| Formula | Theory | Shortest nearest-neighbour distance across the interface [Å] |
|---|---|---|
| P6/mmm SrAg5(10-10) on 4H SiC(10-10) | ML-r²SCAN+rVV10 | 2.27 |